ML estimates for real and hypothetical materials.

Mg₂SeS (space group R3̄m), one sulfur and one selenium atom with their lattice sites swapped, charge: 0
functional: ML-DFT-r2SCAN
energy to exchange two nearby atoms: -0.04 eV

CaGaSb2 (space group C2/m), Sb and Ca on each other's sites, charge: 0
functional: ML-r²SCAN+rVV10
energy to exchange two nearby atoms: 1.84 eV

Sc₂Si₃PtPb (space group Cmcm), one platinum and one silicon atom with their lattice sites swapped, charge: 0
functional: ML-DFT-r2SCAN
energy to exchange two nearby atoms: 0.85 eV

ThGa₃Si₂Pd₉Ru₂ (space group P4/mbm), one ruthenium and one silicon atom with their lattice sites swapped, charge: 0
functional: ML-DFT-r2SCAN
energy to exchange two nearby atoms: 1.82 eV

InAl₃P₄ (space group P4̄3m), one aluminum and one indium atom with their lattice sites swapped, charge: 0
functional: ML-DFT-r2SCAN
energy to exchange two nearby atoms: -0.10 eV

stannite-type Cu₂CdSnTe₄, one cadmium and one copper atom with their lattice sites swapped, charge: 0
functional: ML-r²SCAN+rVV10
energy to exchange two nearby atoms: 0.18 eV

CuBAs₂ (space group P4/m), one boron and one copper atom with their lattice sites swapped, charge: 0
functional: ML-DFT-r2SCAN
energy to exchange two nearby atoms: 2.12 eV

La₈CuGe₅ (space group I4̄), one copper and one germanium atom with their lattice sites swapped, charge: 0
functional: ML-DFT-r2SCAN
energy to exchange two nearby atoms: 0.49 eV

AgSn₁₂Si₁₆P₃ (space group P1), one silicon and one tin atom with their lattice sites swapped, charge: 0
functional: ML-DFT-r2SCAN
energy to exchange two nearby atoms: -0.25 eV

vanadium oxytrifluoride (space group P2₁/c), one fluorine and one oxygen atom with their lattice sites swapped, charge: 0
functional: ML-r²SCAN+rVV10
energy to exchange two nearby atoms: 0.28 eV

Lu₆Ge₄S₁₇ (space group P2/c), one germanium and one lutetium atom with their lattice sites swapped, charge: 0
functional: ML-DFT-r2SCAN
energy to exchange two nearby atoms: 1.72 eV

RuPt₃ (space group Pm3̄m), one ruthenium and one platinum atom with their lattice sites swapped, charge: 0
functional: ML-DFT-r2SCAN
energy to exchange two nearby atoms: 0.17 eV

LaGaSi₂ (space group P3̄m1), one gallium and one silicon atom with their lattice sites swapped, charge: 0
functional: ML-DFT-r2SCAN
energy to exchange two nearby atoms: 0.33 eV

Y₃Ge (space group P4̄m2), one germanium and one yttrium atom with their lattice sites swapped, charge: 0
functional: ML-DFT-r2SCAN
energy to exchange two nearby atoms: 3.17 eV

La2Pt8As (space group Amm2), Pt and As on each other's sites, charge: 0
functional: ML-DFT-r2SCAN
energy to exchange two nearby atoms: 1.45 eV

PbAsTe₂ (space group R3̄m), one lead and one arsenic atom with their lattice sites swapped, charge: 0
functional: ML-r²SCAN+rVV10
energy to exchange two nearby atoms: -0.02 eV